Estimates, from a fitted model

compound | ML-estimated total thermal conductivity [W/(m K)]
NiPNa, 14.3
Mg<sub>0.82</sub>Zn<sub>0.18</sub>O, 9.4
Ba<sub>3</sub>Ho<sub>6</sub>TeSe<sub>15</sub>, 0.69
Yb<sub>3</sub>AsS<sub>3</sub>, 1.73
CoBiSO, 4.25
MnSn<sub>2</sub>O<sub>5</sub>, 7.1
CaCo1.2704Ni0.302As2Rh0.3176, 10.0
Ta<sub>6</sub>Nb, 53
CdCuP2O7, 2.87
Yb2Er2Lu2Ge6O21, 3.58
NiAl2Se4, 3.99
B<sub>2</sub>Se<sub>3</sub>, 8.7
CuSO<sub>3</sub>, 1.86
NbFeSn, 8.0
K<sub>6</sub>Zn<sub>12</sub>Ge<sub>3</sub>As<sub>14</sub>, 1.82
NdPdSb, 1.62
Ho<sub>2</sub>Yb<sub>2</sub>Lu<sub>2</sub>Si<sub>6</sub>O<sub>21</sub>, 4.34
TaEr<sub>4</sub>In<sub>5</sub>O<sub>16</sub>, 2.17
Ba4Na2Er3B3O14, 1.33
Ca<sub>4</sub>GdBi<sub>3</sub>O<sub>10</sub>, 1.26
Cu<sub>0.55</sub>Ag<sub>0.392</sub>Na<sub>0.008</sub>InTe<sub>2</sub>, 1.56
NaBi3F10, 0.76
Te<sub>2</sub>Ir<sub>0.46</sub>Rh<sub>0.54</sub>, 10.1
Zn<sub>2</sub>C (No. 225), 13.8